Crystal; Space group; Method; Estimated SOC-corrected band gap [eV]
Co₂Ga₃InO₉; R3̄; ML-GW (G0W0 from r2SCAN); 3.14
Ag₄Hf; I4/m; ML-DFT-r2SCAN; 0.00
V₃TaGd₂Yb₂O₁₆; Cc; ML-DFT-r2SCAN; 0.70
BaSiCu; P6₃/mmc; ML-DFT-HSE06; 0.00